Output of a DFT surrogate for possibly hypothetical materials (not first-principles results):

[ML-DFT (r2SCAN)] FeIr on a-Al2O3, interfacial oxygen 4.5 nm⁻² (remark: a learned potential made the glass; this method failed a lab check): effective workfunction Φ_eff = 5.5 eV
[ML-DFT (r2SCAN)] Pb3Tl on a-Al2O3, interfacial oxygen 4.5 nm⁻² (remark: a learned potential made the glass; this method failed a lab check): effective workfunction Φ_eff = 4.9 eV
[ML-DFT (r2SCAN)] Mg3Pb on a-HfO2 (remark: a learned potential made the glass; this method failed a lab check): effective workfunction Φ_eff = 3.3 eV
[ML-DFT (r2SCAN)] Sb3Ir on a-ZrO2 (remark: a learned potential made the glass; this method failed a lab check): effective workfunction Φ_eff = 4.7 eV